None of the values below was calculated or measured; each is a machine-learned estimate of what the named method would yield. Some random noise has been added.

Next is the defect in diamond-cubic Ge (Fd-3m) made by adding one O atom in an interstitial position to a vacant site bordered by four Si in substitutional positions, where ML-HSE06 puts the neutral-interstitial binding energy at 2.98 eV.
The ML-HSE06 prediction for the complex binding energy (positive = bound) for neutral pair from neutral constituents of a complex of indium-site calcium and a boron interstitial defect in ZB InP is about 1.56 eV.
[ML-HSE06] The binding energy (positive if they attract) (between neutral defects) for an interstitial titanium atom paired with cobalt on a lattice site in α-germanium is 2.75 eV.
For the Pd interstitial neighboring Al at the Si position in zinc-blende SiGe (long-range-ordered alloy), the E_bind (neutral pair from neutral constituents, energy cost of separating the pair) expected from ML-HSE06 is about 1.45 eV.
The ML-HSE06 result for the pair binding energy (neutral defects, positive if bound) of a vanadium-on-silicon substitution next to interstitial nitrogen in hafnium orthosilicate (I41/amd) is 4.89 eV.
